crystal	symmetry	functional	remark	result
Fe4BaO7	P6_3/m	ML-DFT (r2SCAN)	-	αV/3 at 300 K 8 ppm/°C
H6Si2O7	P-42_1m	ML-r2SCAN+rVV10	-	compression modulus 32 GPa
LaScO3/BaSnO3 heterostructure, (001) orientation, at the in-plane lattice constant of Ba0.5Sr0.5ZrO3	-	an ML model of a dielectric-dependent hybrid + spin-orbit coupling	this method failed a lab check	barrier height for electrons going from the first layer to the second layer -3.5 eV
Co2InSe2	I4/mmm	ML-r2SCAN+rVV10	-	plasma frequency 2.2 eV
Mg2VN3	Cmc21	ML-r2SCAN+rVV10	-	compression modulus 139 GPa
Ni2ZnP2	P-1	ML-r2SCAN+rVV10	-	ΔHf -0.4 eV atom⁻¹
CdMn3K2P2O11	Pnma	ML-r2SCAN+U and HSE06	-	ε_inf 2.8
Sc5Te4	I4/m	ML-DFT (r2SCAN)	-	ΔHf -1.1 eV atom⁻¹